{"formula": "rhombohedral FeIr3Pd4", "sg": "R-3m", "xc": "ML-r2SCAN", "ω_p [eV]": 4.46}
{"formula": "hexagonal Ga2TeSeO", "sg": "P63/m", "case": "migration of the gallium vacancy, ion charge: 3, path: the easiest", "xc": "ML-HSE06 on a learned potential's paths", "E_mig [eV]": 0.92}
{"formula": "Fm-3m TbTe(100) on Pn-3m Ag2O(110), fit 2", "xc": "ML-r2SCAN+rVV10 with HSE06 band edges", "remark": "this method failed a lab check; 4f levels left out", "Schottky barrier height for electrons [eV]": 0.01}
{"formula": "monoclinic AgRa3O6(VO4)2", "sg": "C2/m", "xc": "ML-r2SCAN+U", "electron effective mass [m_e]": 10.8}
{"formula": "(001)-oriented tetragonal SrPdF4 surface", "sg": "I4/mcm", "case": "from the bulk band edges", "xc": "ML-HSE06", "ionisation energy [eV]": 8.26}
{"formula": "triclinic AgAlBr3Cl", "sg": "P1", "xc": "ML-r2SCAN+rVV10", "effective hole mass [m_e]": 3.8}
{"formula": "F-43m InP(100) on R3c LiTaO3(11-20)", "xc": "ML-r2SCAN+rVV10", "remark": "this method failed a lab check", "work of separation per unit area [J m-2]": 0.93}
{"formula": "NaSb", "sg": "P21/c", "xc": "ML-r2SCAN+rVV10", "bulk elastic modulus [GPa]": 22.5}
{"formula": "monoclinic MgP3", "sg": "C2/m", "xc": "ML-r2SCAN", "total (electronic + ionic) dielectric constant": 12.1}
{"formula": "TiTe2–single-layer WSi2N4 interface", "xc": "ML-r2SCAN+rVV10", "work of adhesion W_adh for rigid separation [J m-2]": 0.28}
{"formula": "monoclinic Ca4La2ScAlO10", "sg": "C2", "xc": "ML-r2SCAN", "heat of formation [eV/atom]": -3.43}
{"formula": "orthorhombic Hf5Zr6N15", "sg": "Pmmn", "xc": "ML-r2SCAN", "elastic shear modulus [GPa]": 121}
{"formula": "PbCl2(001) (Pnma) covered by Al(100) (Fm-3m)", "xc": "ML-r2SCAN+rVV10 with HSE06 band edges", "remark": "this method failed a lab check", "Schottky barrier height for electrons [eV]": 1.06}
{"formula": "TiHf on amorphous ZrO2", "xc": "ML-r2SCAN", "remark": "a learned potential made the glass", "work of adhesion W_ad for rigid separation [J m-2]": 4.67}
{"formula": "Si3Zn", "sg": "Fm-3m", "case": "neutral Si vacancy, Si-rich", "xc": "ML-r2SCAN", "formation energy E_f [eV]": 1.13}
{"formula": "AcCl3(10-10) (P63/m)/MoS2(0001) (P63/mmc) heterojunction", "xc": "ML-r2SCAN+rVV10 with HSE06 band edges", "valence band lineup (AcCl3 measured from MoS2) [eV]": -2.81}